{"formula": "Rb3La(AsO4)2", "sg": "P-3m1", "xc": "ML-r2SCAN shifted to the HSE06 gap", "onset of direct absorption at 10 per μm [eV]": 6.8}